At the ML-r2SCAN with HSE06 band edges level, Zr3Ga2 on Si(001), with segregated Al (remark: this method failed a lab check) shows an n-SBH of 0.25 eV. According to ML-r2SCAN+rVV10, amorphous SiYZrOxNy (Si:Y:Zr = 53:24:23, O:N = 90:10) (remark: a learned potential made the glass) has an E_form of -3.13 eV atom⁻¹. According to ML-r2SCAN, the crystalline VN–ZrO₂ interface, with 7 interfacial O atoms per nm² (remark: a learned potential made the glass) has an unrelaxed W_sep of 3.83 J/m². At the ML-r2SCAN+U level, FrTl(CO3)2 (space group R-3) shows a mh* of 5.1 m0. At the ML-r2SCAN+D3 level, amorphous Ge₀.₃₁Si₀.₄₂Sb₀.₁₂Te₀.₁₅ (remark: a learned potential made the glass) shows an estimated bandgap energy with band tails omitted of 1.26 eV. At the ML-r2SCAN with HSE06 band edges level, the HfAl₃/AlN(0001) interface (remark: this method failed a lab check) shows an n-SBH of 2.61 eV. At the ML model of the study of adsorption in HSE06+D4 (starting from r2SCAN's structures) level, the Os₃Ti₂As(101̄2) surface (space group P3̄m1, No. 164) shows a HSE06-D4 adsorption energy of COOH of -2.46 eV. According to ML-HSE06 with spin–orbit coupling, the GaAs₀.₁₂₅Sb₀.₈₇₅/In₀.₅Ga₀.₅As heterojunction, (110) orientation, at the in-plane lattice constant of GaSb (remark: this method failed a lab check) has a conduction band discontinuity ΔEc (positive if higher in the second layer) of -0.79 eV. According to ML-r2SCAN+rVV10 with HSE06 band edges, a Na(110)/M′-fergusonite-type YTaO₄(010) stack has an n-SBH of 0.49 eV. At the ML-r2SCAN level, Mg₂SrBa₅Si₄O₁₆ (space group I4̄m2, No. 119) (evaluated at temperature T = 300 K) shows a phonon thermal conductivity of the isotopically pure crystal of 1.95 W m-1 K-1. According to ML-r2SCAN with HSE06 band edges, a Sc vacancy defect in ScLiSe₂ (space group R3̄m, No. 166) (Δμ at the growth limit of lowest defect ΔHf) (remark: further charges may be stable) has a formation energy with the Fermi level at midgap of 1.21 eV. At the ML-r2SCAN level, amorphous GaTaScOxNy (Ga:Ta:Sc = 70:16:14, O:N = 91:9) (remark: a learned potential made the glass) shows an estimated electronic band gap taking tail states into account of 3.23 eV. According to ML-r2SCAN, the Hf₃Si₂/In₂AsP(110) interface has a γ_int of 0.47 J/m². At the ML-r2SCAN+rVV10 level, the Cu₃La₃P₄(111) surface (space group I4̄3d, No. 220) shows an E_vac − E_VBM of 3.66 eV. At the ML-r2SCAN, quasi-harmonic to first order level, Al₄ScLi₃Ge₃TeC (space group P2₁/m, No. 11) shows a mean linear thermal expansion coefficient at room temperature from r2SCAN of 13.4 ppm/K. According to ML-r2SCAN, the Ga₃Au₂Ca₂(001) surface (space group C2/m, No. 12) has a surface energy per unit area of 0.83 J/m². According to ML-DD-RSH-CAM, a B vacancy defect in FeCaLiB₁₅C (space group P2₁, No. 4) (remark: further charges may be stable) has an E(+/0) - E_VBM of 0.36 eV. According to ML-r2SCAN, the Pt/H-terminated diamond(001) interface has a γ_int of 1.94 J/m². According to ML-r2SCAN with HSE06 band edges, the Ag/GaN(101̄0) interface (remark: this method failed a lab check) has an n-SBH of 1.36 eV. At the ML-r2SCAN+rVV10 level, monolayer TiS3 on ZrN(100) shows an unrelaxed work of adhesion of 2.78 J/m². At the ML-r2SCAN+rVV10 with HSE06 band edges level, the In(001)/WSe₂ monolayer junction (remark: this method failed a lab check) shows an n-SBH of 0.67 eV. According to ML-HSE06 with spin–orbit coupling, the GaAs₀.₁₈₇₅Sb₀.₈₁₂₅/ZnS₀.₂₅Te₀.₇₅ heterojunction, (001) orientation, at the in-plane lattice constant of GaAs (remark: this method failed a lab check) has a conduction band discontinuity ΔEc (positive if higher in the second layer) of 0.27 eV. At the ML-r2SCAN+U level, a neutral O vacancy in CrGeO4 (space group I41md) (O-rich) shows a formation energy of 2.37 eV. At the ML model of a dielectric-dependent hybrid with spin–orbit coupling level, the Ba₀.₅Sr₀.₅Hf₀.₅Sn₀.₅O₃/Ba₀.₅Sr₀.₅ZrO₃ heterojunction, (001) orientation, at the in-plane lattice constant of SrTiO₃ (remark: this method failed a lab check) shows a valence band discontinuity ΔEv (positive if higher in the first layer) of -0.20 eV. At the ML-r2SCAN+rVV10 level, a BaTiO₃(100) (Amm2)/Ag₂GeS₃(100) (Cmc2₁) junction (remark: this method failed a lab check) shows a work per unit area to separate the interface into two free surfaces of 0.54 J/m². According to ML-r2SCAN, VNi2Ga on InAs(110) has a γ_int of 0.72 J/m². According to ML-r2SCAN, Pd₁₇La₂Sr₅ (space group P3̄m1, No. 164) has a B0 of 98 GPa. According to ML-r2SCAN, the V₃SbP₆O₂₄(110) surface (space group P1, No. 1) has a surface energy per unit area of 0.74 J/m². According to ML-r2SCAN+rVV10, a CuAl(001) (C2/m)/Au(111) (Fm3̄m) junction (remark: this method failed a lab check) has a work per unit area to separate the interface into two free surfaces of 2.72 J/m². At the ML-r2SCAN level, Cd₉Mn₄Mg₂Se₃S₁₂ (space group P1̄, No. 2) shows a modulus of rigidity of 19.0 GPa. According to ML-r2SCAN with HSE06's shift, amorphous Sn₀.₁₄Ge₀.₀₂As₀.₃₈S₀.₄₆ (remark: a learned potential made the glass; this method failed a lab check) has an estimated Tauc band gap of 1.24 eV. At the ML-r2SCAN with HSE06 band edges level, a Ta vacancy defect in langasite-type TaAl₃Ca₃Si₂O₁₄ (Δμ at the growth limit of lowest defect ΔHf) (remark: further charges may be stable) shows a formation energy with the Fermi level at midgap of 5.32 eV.